# Approximate values from a learned model (not simulated directly)

Crystal; Symmetry; System; Functional; Remark; Result
Ba2TeSn; Fm-3m; -; ML-HSE06; -; predicted E_gap 0.31 eV
amorphous Hf53Zr27B16Zn4 oxide; -; -; ML-r2SCAN with HSE06's shift; "a learned potential made the glass; this method failed a lab check"; predicted Tauc optical gap 5.32 eV
(01-12) BeSrAsH surface; P3m1; -; ML-r2SCAN+rVV10; -; valence band maximum below the vacuum level 4.24 eV
Ca3Cs2I8; C2/m; -; ML-r2SCAN+rVV10; -; conduction-band effective mass 0.76 mₑ
Ge3H10Mn2N2Se2; Cmc21; -; ML-r2SCAN+rVV10 and HSE06; -; static εr 7.7
SnAl16Ba7O32; P3; -; ML-r2SCAN; -; ΔHf -3.23 eV/atom
ScCu4La3O8; P63/mmc; Cu_La center; ML-r2SCAN with HSE06 band edges; further charges may be stable; (0/−1) defect level above the top of the valence band 1.10 eV
HgCd2Zn3Mn3Te9; R-3m; -; ML-HSE06; -; predicted E_gap 1.10 eV
Sc5Ba6P4; P3m1; V_Sc⁰ center, Sc-rich growth conditions; ML-r2SCAN; -; formation energy E_f 1.42 eV
amorphous Ge–Te–S (38 at.% Ge, 35 at.% Te and 27 at.% S); -; -; ML-r2SCAN with HSE06's shift; "a learned potential made the glass; this method failed a lab check"; predicted Tauc optical gap 0.73 eV
Tl2SiI6O18; R-3; -; ML-r2SCAN; without LO-TO splitting; highest optical phonon frequency at Γ 846 cm-1
cubic SrF2 (110) deposited on tetragonal Ba2ZnN2 (110); -; -; ML-r2SCAN+rVV10; this method failed a lab check; W_sep 0.78 J/m2
CsK2ReO4; I-4; -; ML-r2SCAN; -; effective mass (holes) 10.4 mₑ
amorphous Mo–Co–B (30 at.% Mo, 23 at.% Co and 47 at.% B); -; -; ML-r2SCAN; a learned potential made the glass; energy of formation -0.11 eV/atom
amorphous Si66Al24Ta10 oxide; -; -; ML-r2SCAN; a learned potential made the glass; ΔEf -2.95 eV/atom
amorphous tantalum zinc calcium boron oxide (Zn/(Ta+Zn+Ca+B) = 0.3, Ca/(Ta+Zn+Ca+B) = 0.21, B/(Ta+Zn+Ca+B) = 0.12); -; -; ML-r2SCAN+rVV10; a learned potential made the glass; ρ 6.04 g/cm3
LaHSe; P63/mmc; -; ML-r2SCAN; -; ΔHf -1.77 eV/atom
MnNiGd2Ca2O8; Cm; -; ML-r2SCAN; -; effective mass (holes) 0.87 mₑ
film of ZrGa2 on 4H-SiC (0001); -; -; ML-r2SCAN; -; areal energy density of the interface 1.90 J/m2
Ti2Hf2C3; C2/m; -; ML-PBEsol; -; B0 198 GPa
InAs/In0.625Ga0.375As0.75Sb0.25 on InAs0.875Sb0.125(001); -; -; ML-HSE06 with spin–orbit coupling; this method failed a lab check; hole barrier from InAs into In0.625Ga0.375As0.75Sb0.25 -0.27 eV
(111) Cu3In3Mg10 surface; Fm-3m; -; ML-r2SCAN; -; surface energy 0.75 J/m2
tetragonal PbTiO3 (100) with a tetragonal InGaP2 (100) [zincblende (110)] overlayer, coincidence cell 2; -; -; ML-r2SCAN+rVV10 with HSE06 band edges; -; hole barrier from InGaP2 into PbTiO3 1.28 eV
Au2MnSi; Pmmn; -; ML-r2SCAN; -; predicted E_gap 0.00 eV
amorphous S68Zn32 oxide; -; -; ML-r2SCAN+rVV10; a learned potential made the glass; energy of formation -1.81 eV/atom
BiSnSr4; P4/mmm; -; ML-r2SCAN; -; ρ(300 K) 52 micro-ohm cm
junction between ZnxCd1−xSe (x = 0.5625) and InxGa1−xAs (x = 0.125) on a (001) InP substrate; -; -; ML-HSE06 with spin–orbit coupling; this method failed a lab check; electron barrier from Zn0.5625Cd0.4375Se into In0.125Ga0.875As -0.16 eV
Tl2AlLiF6; R-3; -; ML-r2SCAN; -; effective mass (holes) 1.91 mₑ
Zn5Au6Mn; P2/m; -; ML-r2SCAN; -; plasma energy 6.78 eV
Ba3TeSe2; Immm; -; ML-HSE06; -; predicted E_gap 2.52 eV
TiMn3Ca3SrO12; Amm2; -; ML-r2SCAN+U; -; conduction-band effective mass 0.43 mₑ
Al3As2P; I-4m2; -; ML-evGW0; -; predicted E_gap 2.49 eV